Learned estimates of DFT results for possibly hypothetical materials

ML-r2SCAN+rVV10 with HSE06 band edges run on 1L-ZrNCl in contact with silver(111) (remark: this method failed a lab check) finished: n-type SBH = 0.1 eV
ML-r2SCAN+rVV10 with HSE06 band edges run on 1L-GaS in contact with yttrium(0001) (remark: this method failed a lab check) finished: n-type SBH = 1.6 eV
ML-r2SCAN+rVV10 with HSE06 band edges run on 1L-phosphorene in contact with vanadium ditelluride (remark: this method failed a lab check) finished: n-type SBH = 1.0 eV
ML-r2SCAN+rVV10 with HSE06 band edges run on 1L-SnS₂ in contact with palladium(100) (remark: this method failed a lab check) finished: n-type SBH = 0.4 eV
ML-r2SCAN+rVV10 with HSE06 band edges run on 1L-ZrNCl in contact with rhodium ditelluride (remark: this method failed a lab check) finished: n-type SBH = 0.5 eV
ML-r2SCAN+rVV10 with HSE06 band edges run on 1L-MoSe₂ in contact with lead(100) (remark: this method failed a lab check) finished: n-type SBH = 0.5 eV
ML-r2SCAN+rVV10 with HSE06 band edges run on 1L-α-In₂Se₃ (octahedral indium down) in contact with Td-MoTe₂ (remark: this method failed a lab check) finished: n-type SBH = -0.2 eV
ML-r2SCAN+rVV10 with HSE06 band edges run on 1L-Bi₂Te₃ in contact with arsenic(0001) (remark: this method failed a lab check) finished: n-type SBH = -0.6 eV